Estimates, from a fitted model

For each compound: ML-estimated highest optical phonon frequency [wavenumbers]; ML-estimated melting temperature T_m [K]; ML-estimated volume per atom [Å³]; ML-estimated formation enthalpy per atom [eV/atom]
WCu2MgO6 is 869, 1607, 11.00, -1.85
Cd0.08Hg0.92Se is 183, 993, 28.1, -0.26
TaHgS3 [C2/m] is 413, 1206, 21.8, -0.76
CdLiSiO3F is 1036, 1438, 11.75, -2.63
Mo0.87Ta0.13Se2 is 350, 1500, 20.1, -0.78
Tb0.94Ce0.06TiBi is 213, 1790, 24.6, -0.68
DyH1.96N0.0096Pd0.0104 is 1153, 1539, 11.74, -0.74
Hg2CdTe3 is 155, 986, 33.7, -0.27
NbRb3S4 is 447, 1149, 32.2, -1.40
BaTbTiFeO6 is 757, 1898, 12.48, -3.09
AgVMn3SO11 is 1071, 1170, 12.24, -1.84
GaAgK2F6 is 557, 1018, 15.26, -2.67
Ti2.92Fe0.08N is 593, 2064, 13.65, -1.04
Li1.7Ag0.3S is 449, 1242, 16.52, -1.29
NiSiN2 is 949, 1818, 9.63, -0.65
Re3AuO12 is 1060, 666, 16.15, -1.30
ZnGeO3 [R-3] is 705, 1631, 10.01, -1.93
GaNdS3 [Pnma] is 377, 1380, 21.1, -1.67
GaCdAlSe4 is 360, 1317, 25.4, -0.87
SrY3I2Cl3O9 is 750, 1385, 18.31, -2.45
Pr0.94Nd0.06MnAsO is 428, 1735, 18.60, -2.03
Co14H10 is 893, 1097, 7.35, -0.01
NdBi8K3Br4O13 is 574, 1097, 20.2, -1.62
Tl2NaY0.99Cr0.01Cl6 is 273, 815, 28.7, -1.91
MgSi2 is 412, 1116, 20.1, -0.03
PtZnNd2S6 is 376, 1540, 20.5, -1.51
Ta0.98V0.02C0.996 is 628, 3971, 10.97, -0.73
Ta6Sr2C2O21 is 1419, 1744, 13.05, -2.87
HoAsSe4 is 281, 1099, 25.7, -0.89
CuBr0.7Cl0.3 is 176, 740, 22.2, -0.58
KCdPbO3F [P-6m2] is 642, 1190, 16.28, -1.55
Ga2AuRb is 217, 791, 25.7, -0.29